Surrogate-model predictions

We ran ML-predicted HSE06 on the Cu interstitial next to Ti on the Hf sublattice in monoclinic HfO2 and found that its binding energy for all-neutral constituents is 2.06 eV.